Estimates, from a fitted model

# ML-estimated formation enthalpy [eV atom⁻¹]
CuIr: 0.07
LaGa₃: -0.59
Tl₂S₃: -0.24
Bi₁.₉Sb₀.₁S₃ (No. 62): -0.30
LaSeI: -2.06
Mg(GaH4)2: 0.00
Ag3Bi2As3F24: -2.06
V6Bi5: -0.06
Fe₂PHO₅: -1.91
NaY₃Br₁₀: -2.13
Cl₂O₅: -0.03
CsH₂F₃: -2.17
Ir₅Rh₃: -0.01
HoRh3: -0.56
Ba₂FeO₄ (No. 55): -2.48
Er₂Cr₃Ga₃O₁₂: -2.74
Na₂PtF₆: -2.27
Bi2Sb11: -0.04
LuBr₃: -2.12
VAl: -0.26
Ir₂Au: 0.22
Ce2VPd3 (Immm): -0.59
TiC0.02O0.98: -2.79
Cs₄Ta₁₀Bi₂PbO₃₁: -2.73
Ag₃SbPb₃S₆: -0.33
KFeH2CS5: -0.48
Ca2BNi2Cl: -0.83
PtBr4: -0.36
Na₂Sr (No. 194): -0.01
Ho₄Ni₀.₈Pd₀.₂Cd: -0.37
AlH2SeO5: -1.67
Co3Rh: -0.02